Estimated by a model fitted to DFT

Formula & Functional & Remark & Work of separation [J/m²] \\
\hline
P3121 AlAsO4(10-12) on Pnma P2O5(100) & ML-estimated r2SCAN+rVV10 & - & 1.05 \\
film of CoGa(110) on PbS(111) & ML-estimated r2SCAN+rVV10 & this method failed a lab check: work of separation & 0.84 \\
film of LiGa(111) on WSe2(0001) & ML-estimated r2SCAN+rVV10 & this method failed a lab check: work of separation & 0.46 \\
Y(0001) on NiSi(111) (MnP structure) & ML-estimated r2SCAN+rVV10 & this method has passed no lab check, and failed one on pairs that react & 3.42 \\